Estimated by a model fitted to DFT

scandium antimonide (100) (Fm-3m) covered by neodymium monosulfide (100) (Fm-3m) by estimated r2SCAN+rVV10 => work of separation (WoS) 1.42 J/m²
indium(101) (I4/mmm) covered by Pt2B(10-10) (P6_3/mmc) by estimated r2SCAN+rVV10 => work of separation (WoS) 2.25 J/m²
bismuth niobate (010) (Pnna) covered by BiGaO3(010) (Pcca) by estimated r2SCAN+rVV10 => work of separation (WoS) 1.57 J/m²
bismuth selenide (0001) (R-3m) covered by IrGe(011) (Pnma) by estimated r2SCAN+rVV10 (remark: this method failed a lab check: work of separation) => work of separation (WoS) 0.6 J/m²
niobium monoboride (001) (Cmcm) covered by tin(100) (I4_1/amd) by estimated r2SCAN+rVV10 => work of separation (WoS) 2.46 J/m²
CoGa(110) (Pm-3m) covered by strontium(0001) (P6_3/mmc) by estimated r2SCAN+rVV10 => work of separation (WoS) 2.02 J/m²
P6/mmm ScB2(0001) on P63/mcm Zr5Si3(10-10) by estimated r2SCAN+rVV10 => work of separation (WoS) 5.1 J/m²
CaIn2P2(0001) (P6_3/mmc) covered by lanthanum tristannide (111) (Pm-3m) by estimated r2SCAN+rVV10 (remark: this method failed a lab check: work of separation) => work of separation (WoS) 1.81 J/m²
Si3Ge(112) (P-4m2) [diamond structure (110)] covered by magnesium fluoride (100) (P4_2/mnm) by estimated r2SCAN+rVV10 => work of separation (WoS) 0.6 J/m²
cesium hydride (110) (Fm-3m) covered by platinum manganese (110) (P4/mmm) by estimated r2SCAN+rVV10 (remark: this method failed a lab check: work of separation) => work of separation (WoS) 1.1 J/m²
LaAsTe(101) (Pnma) covered by trinickel phosphide (110) (I-4) by estimated r2SCAN+rVV10 (remark: this method failed a lab check: work of separation) => work of separation (WoS) 1.25 J/m²
P21/m ZrTe3(001) on P63/mmc LaSeF(10-10) by estimated r2SCAN+rVV10 (remark: this method failed a lab check: work of separation) => work of separation (WoS) 0.24 J/m²
silver copper sulfide (001) (Cmcm) covered by Co2FeSi(111) (Fm-3m) by estimated r2SCAN+rVV10 (remark: this method failed a lab check: work of separation) => work of separation (WoS) 2.71 J/m²
zinc monoantimonide (010) (Pbca) covered by platinum(111) (Fm-3m) by estimated r2SCAN+rVV10 (remark: this method failed a lab check: work of separation) => work of separation (WoS) 2.64 J/m²
tantalum dioxide (100) (P4_2/mnm) covered by BaPd(010) (Cmcm) by estimated r2SCAN+rVV10 => work of separation (WoS) 1.03 J/m²
Cmcm TiSi2(021) on P63/mmc Nb2AlC(0001) by estimated r2SCAN+rVV10 => work of separation (WoS) 4.18 J/m²
silver(001)/TiSi-terminated pentatitanium trisilicide (10−11) by estimated r2SCAN+rVV10 (remark: this method has passed no lab check, and failed one on pairs that react) => interfacial cleavage energy 2.3 J/m²
tungsten(111) (Im-3m) covered by hafnium dodecaboride (111) (Fm-3m) by estimated r2SCAN+rVV10 => work of separation (WoS) 5.77 J/m²
barium metaplumbate (001) (Imma) covered by cesium auride (110) (Pm-3m) by estimated r2SCAN+rVV10 => work of separation (WoS) 0.94 J/m²
ruthenium diarsenide (010) (Pnnm) covered by tin dioxide (101) (P4_2/mnm) by estimated r2SCAN+rVV10 => work of separation (WoS) 1.43 J/m²
hafnium disulfide (0001) (P-3m1) covered by niobium phosphide (101) (I4_1md) by estimated r2SCAN+rVV10 (remark: this method failed a lab check: work of separation) => work of separation (WoS) 0.54 J/m²
SnSb2Te4(0001) (R-3m) covered by gallium phosphide (110) (F-43m) by estimated r2SCAN+rVV10 => work of separation (WoS) 0.28 J/m²
strontium oxide (100) (Fm-3m) covered by Cu3Au(110) (Pm-3m) by estimated r2SCAN+rVV10 (remark: this method failed a lab check: work of separation) => work of separation (WoS) 1.41 J/m²
Sc(0001) on Ta2O5(111) (B-type pentoxide structure) by estimated r2SCAN+rVV10 (remark: this method failed a lab check: a work of adhesion's change between two substrates) => interfacial cleavage energy 2.61 J/m²
cesium tellurium chloride (110) (Fm-3m) covered by hafnium dodecaboride (110) (Fm-3m) by estimated r2SCAN+rVV10 (remark: this method failed a lab check: work of separation) => work of separation (WoS) 0.54 J/m²
cesium lead fluoride (110) (Pm-3m) covered by germanium(110) (Fd-3m) by estimated r2SCAN+rVV10 => work of separation (WoS) 0.68 J/m²
pentamolybdenum trisilicide (101) (I4/mcm) covered by Y3Ge4(001) (Cmcm) by estimated r2SCAN+rVV10 => work of separation (WoS) 2.88 J/m²
cobalt aluminide (110)/zinc oxide (10−10) by estimated r2SCAN+rVV10 (remark: this method failed a lab check: a work of adhesion's change between two substrates) => interfacial cleavage energy 1.64 J/m²
gallium nitride (10-10) (P6_3mc) covered by tungsten disilicide (101) (I4/mmm) by estimated r2SCAN+rVV10 (remark: this method failed a lab check: work of separation) => work of separation (WoS) 2.26 J/m²
manganese bismuth (10-10) (P6_3/mmc) covered by iron(II,III) oxide (110) (Fd-3m) by estimated r2SCAN+rVV10 => work of separation (WoS) 1.26 J/m²
Pm-3m YbHg(110) on Ima2 Ca2Al2O5(010) by estimated r2SCAN+rVV10 (remark: this method failed a lab check: work of separation) => work of separation (WoS) 1.81 J/m²
P63/mmc AuSn(10-10) on Fm-3m GeTe(111) by estimated r2SCAN+rVV10 (remark: this method failed a lab check: work of separation) => work of separation (WoS) 0.69 J/m²